Machine-learning estimates for known or invented materials (not simulated directly)

formula	symmetry	system	functional	remark	result
Ga$_{6}$PdGe$_{2}$Se$_{3}$	C2/m, No. 12	-	ML-DFT (r2SCAN)	-	estimated band gap 0.00 eV
BaTi$_{2}$F$_{10}$ (101) surface	C2/c, No. 15	from the bulk band edges	ML-hybrid DFT (HSE06)	-	ionization energy 10.85 eV
P63/mmc Ti2AlC(0001) on P4/nmm CaHBr(001)	-	-	ML-r2SCAN+rVV10 with HSE06 band edges	this method failed a lab check	electron barrier 0.79 eV
Nb$_{2}$SiB	P6$_{3}$/mmc, No. 194	-	ML-DFT (PBEsol)	-	estimated band gap 0.00 eV